formula & symmetry & case & functional & remark & result \\
\hline
CaY2Se2S2 & P1, #1 & - & ML-r2SCAN meta-GGA & - & lattice contribution to the thermal conductivity at 300 K (directional average, single isotope per element, r2SCAN + BTE) 4.0 W/(m·K) \\
Ni2Si deposited on diamond (110) & - & - & ML-r2SCAN meta-GGA & - & interface energy 4.17 J/m2 \\
P3121 GeO2(10-11) on Pnma Ca2Si(001) & - & - & ML-r2SCAN+rVV10 with HSE06 band edges & - & VBM of GeO2 relative to Ca2Si -4.80 eV \\
Ni3Al4O9 & Cm & - & ML-r2SCAN meta-GGA & - & incompressibility 199 GPa \\
Cr3Ru4Ge & P4/nmm & - & ML-r2SCAN meta-GGA & - & incompressibility 221 GPa \\
interface of In0.6875Ga0.3125As0.5625P0.4375 with GaAsSb (Sb fraction 0.8125), coherently strained to (001)-oriented InP & - & - & ML-HSE06 + SOC & this method failed a lab check & CBM of GaAs0.1875Sb0.8125 relative to In0.6875Ga0.3125As0.5625P0.4375 0.58 eV \\
RbNb3As2S8O3 & P42/mnm, #136 & - & ML-r2SCAN meta-GGA & - & static ε_r 9.6 \\
interface of MgS with In0.1875Al0.3125Ga0.5As, coherently strained to (001)-oriented Si0.3125Ge0.6875 & - & - & ML-HSE06 + SOC & this method failed a lab check & VBM of MgS relative to In0.1875Al0.3125Ga0.5As -2.41 eV \\
intermetallic LaZn2 & I41/amd, #141 & - & ML-r2SCAN meta-GGA & - & electron-phonon resistivity at 300 K 97 μΩ cm \\
NaY2Zn3Sn3O7F11 & P21, #4 & - & ML-r2SCAN meta-GGA & - & m_h* 3.6 m_e \\
InSb2O6·4H2O & C2/c, #15 & - & ML-HSE06 hybrid DFT & - & high-frequency dielectric constant 2.99 \\
amorphous P75In15Ga10 oxide & - & - & ML-r2SCAN meta-GGA & a learned potential made the glass & DC dielectric constant 5.95 \\
cubic BaTe (100)/cubic LiI (100), lattice match 2 & - & - & ML-r2SCAN+rVV10 & this method failed a lab check & work of separation W_sep 0.35 J/m2 \\
SrMg7Ta8InBi7O40 & Pbca & - & ML-r2SCAN meta-GGA & - & formation energy per atom -2.61 eV per atom \\
In0.6Er0.4O1.09N0.27 on top of 4H-SiC & - & - & ML-r2SCAN with hybrid band edges & a learned potential made the glass; this method failed a lab check; 4f levels left out & CBM of In0.6Er0.4O1.09N0.27 relative to 4H-SiC -1.77 eV \\
TaPt3 on AlN(10-10) & - & - & ML-r2SCAN with HSE06 band edges & this method failed a lab check & Schottky barrier Φ_n 2.88 eV \\
As2ZnNbO6 & P21/c, #14 & paired Nb-on-Zn and Zn-on-Nb antisites, charge: 0 & ML-r2SCAN meta-GGA & - & total energy change on exchanging the positions of two nearby atoms 2.06 eV \\
Mn8WU7F48 & C2/m & - & ML-r2SCAN meta-GGA & - & formation energy per atom -3.49 eV per atom \\
Ti5Sn3 deposited on GaSb (110) & - & - & ML-r2SCAN with HSE06 band edges & this method failed a lab check & Schottky barrier Φ_n 0.32 eV \\
orthorhombic calcium fluoride & - & point defect Cs_Ca & ML-HSE06 hybrid DFT & further charges may be stable & (−/0) CTL above the VBM 1.68 eV \\
HfMg10NiIr12 & Cmmm & - & ML-r2SCAN meta-GGA & - & estimated band gap E_g 0.00 eV \\
TiSi2 (021) (Cmcm)/trigonal AlAsO4 (01-12) & - & - & ML-r2SCAN+rVV10 with HSE06 band edges & this method failed a lab check & Schottky barrier Φ_n 1.30 eV \\
Al0.3125Ga0.6875As/Al0.875Ga0.125As0.8125P0.1875 on GaAs(001) & - & - & ML-HSE06 + SOC & this method failed a lab check & CBM of Al0.875Ga0.125As0.8125P0.1875 relative to Al0.3125Ga0.6875As -0.17 eV \\
sodium iron oxide (Na3Fe5O9) & C2/c, #15 & (010) surface plane & ML-r2SCAN meta-GGA & - & IP 4.58 eV \\